These calculated values have been blurred a little, so none is exact

approximate HSE06 predicts that a Mg-for-Hf substitution next to a Sc-for-Hf substitution in monoclinic hafnia (P2$_1$/c, #14) has a binding energy (positive if they attract) (Mg_Hf(0) + Sc_Hf(-1) → Mg_Hf–Sc_Hf(-1)) of 0.58 eV.